A fitted model's guesses for known or invented materials (not calculations):

Sr2GeO(SO3)2ClF in P21; ML-HSE06; refractive index anisotropy (Δn): 0.051